Learned estimates of DFT results (not calculations):

When amorphous Li<sub>0.54</sub>Bi<sub>0.22</sub>Zr<sub>0.13</sub>W<sub>0.11</sub>O<sub>1.19</sub> is calculated with ML-r²SCAN+rVV10 (remark: a learned potential made the glass), the formation energy E<sub>f</sub> is -2.26 eV per atom.

We ran ML-r²SCAN+rVV10 on amorphous silicon boron oxynitride (B/(Si+B) = 0.14, N/(N+O) = 0.51) (remark: a learned potential made the glass) and found that its formation energy E<sub>f</sub> is -1.84 eV per atom.

We ran ML-r²SCAN+rVV10 on amorphous Si<sub>0.14</sub>Te<sub>0.35</sub>Se<sub>0.31</sub>S<sub>0.2</sub> (remark: a learned potential made the glass) and found that its formation energy E<sub>f</sub> is -0.15 eV per atom.

We ran ML-r2SCAN meta-GGA on amorphous Co<sub>0.76</sub>Nb<sub>0.15</sub>B<sub>0.09</sub> (remark: a learned potential made the glass) and found that its formation energy E<sub>f</sub> is 0.06 eV per atom.

When amorphous Ge<sub>0.29</sub>Te<sub>0.2</sub>Se<sub>0.51</sub> is calculated with ML-r²SCAN+rVV10 (remark: a learned potential made the glass), the formation energy E<sub>f</sub> is -0.13 eV per atom.

When amorphous Si72Co9Y19 at 2.398 g/cm³ is calculated with ML-r²SCAN+rVV10 (remark: a learned potential made the glass), the formation energy E<sub>f</sub> is -0.17 eV per atom.

When amorphous La<sub>0.49</sub>Ta<sub>0.43</sub>Si<sub>0.08</sub>O<sub>1.97</sub> is calculated with ML-r²SCAN+rVV10 (remark: a learned potential made the glass), the formation energy E<sub>f</sub> is -3.44 eV per atom.

When amorphous In<sub>0.51</sub>Hf<sub>0.49</sub>O<sub>1.745</sub> is calculated with ML-r²SCAN+rVV10 (remark: a learned potential made the glass), the formation energy E<sub>f</sub> is -2.79 eV per atom.